{"compound": "Cu2MgGeTe3S", "space_group": "Cm", "system": "temperature: 300", "method": "ML-r2SCAN", "r2SCAN-BTE orientationally averaged lattice thermal conductivity at 300 K in the isotopically pure limit [W/(m K)]": 4.9}
{"compound": "CoCrGaO4", "space_group": "P4122", "method": "ML-r²SCAN+U", "predicted bandgap [eV]": 2.87}
{"compound": "Cs3VO4", "space_group": "Pmn21", "system": "neutral O vacancy, O-rich", "method": "ML-r2SCAN", "E_f [eV]": 5.35}
{"compound": "In0.0625Al0.5Ga0.4375As/InP on InAs0.9375P0.0625(110)", "method": "ML-HSE06 + spin-orbit coupling", "remark": "this method failed a lab check", "barrier height for electrons going from the first layer to the second layer [eV]": -0.13}